A fitted model's guesses for possibly hypothetical materials:

Compound	Symmetry	System	Theory	Result
cubic NiAuGe (nickel gold germanide)	No. 216	-	ML-DFT (r2SCAN)	DOS(E_F) (with SOC) 0.546 per eV per atom
rhombohedral Hf6BaO (hafnium barium oxide)	No. 148	-	ML-DFT (r2SCAN)	Young's modulus 117 GPa
tetragonal BeIF	No. 129	T/K = 300	ML-r2SCAN+rVV10	thermal diffusivity α (lattice only) 3.33 mm²/s
CaGe2O5	P-1	at 300 K	ML-DFT (r2SCAN)	4ph percentage of the scattering rate of heat-carrying modes 6.4
Y3NbO6	R-3	at 300 K	ML-r2SCAN+U	Λ_median of heat-carrying phonons 69 nm
Cs2Hf(NH2)6	R-3c	-	ML-DFT (r2SCAN)	ΔE(VB1–VB2) 0.009 eV
orthorhombic Mg3B2N4	No. 25	-	ML-DFT (r2SCAN)	mean polar LO phonon energy 73.9 meV
tetragonal TmZnAsO	No. 129	-	ML-r2SCAN shifted to the HSE06 gap	long-wavelength birefringence 0.159
hexagonal Y6PdSb2 (yttrium palladium antimonide)	No. 189	-	ML-DFT (r2SCAN)	Fermi-surface rms average of v_F 2.98 ×10⁵ m/s
hexagonal ordered AlTe0.5S0.5	No. 187	-	ML-r2SCAN+rVV10	mass density 3.37 g/cm³
tetragonal ordered Ba2.5Sr0.5In2	No. 123	-	ML-DFT (r2SCAN)	R at λ = 633 nm 61.9 %
CrMn3Ir3Pt	P-4m2	-	ML-DFT (r2SCAN)	sound velocity v_T (shear mode) 2.85 km/s
Nb2MoGa2	P4/mbm	-	ML-DFT (r2SCAN)	imaginary dielectric function ε_2(633 nm) 21.0
tetragonal V2Mn2O2TeSe	No. 99	-	ML-DFT (r2SCAN)	max. energy harvesting FoM 0.91 GPa
monoclinic BaTiZrO5 (barium titanium zirconium oxide)	No. 15	-	ML-r2SCAN shifted to the HSE06 gap	Abbe value 30.6
orthorhombic Gd4Ti4O11 (gadolinium titanium oxide)	No. 55	-	ML-r2SCAN+U	energy of the next same-spin conduction band above the lowest conduction band 0.02 eV
Sc (0001)/TaN (10−11) (ε-TaN structure) interface	-	-	ML-r2SCAN+rVV10	interface distance d_int 1.25 Å
orthorhombic SrGePd2In4	No. 38	-	ML-DFT (r2SCAN)	universal anisotropic index 0.96
rhombohedral Sr10Mg5Al2Zn3Cu30	No. 166	-	ML-DFT (r2SCAN)	Poisson's coefficient ν 0.329
tetragonal VZn2Cu intermetallic	No. 139	-	ML-DFT (LDA)	magnetisation μ_0M 0.001 T
tetragonal Sr4ZnSn2Bi8 intermetallic	No. 115	-	ML-r2SCAN+rVV10	R at λ = 633 nm 47.5 %
tetragonal Fr2HgCl2F2	No. 139	-	ML-r2SCAN+rVV10	predicted smallest direct band-gap energy E_g,dir 3.45 eV
monoclinic BaZn2IrPtF	No. 8	-	ML-DFT (r2SCAN)	zero-point vibrational energy (ZPVE) 25.9 meV per atom
hexagonal RbZrHgCl8 (rubidium zirconium mercury chloride)	No. 187	-	ML-r2SCAN+rVV10	R at λ = 450 nm 9.0 %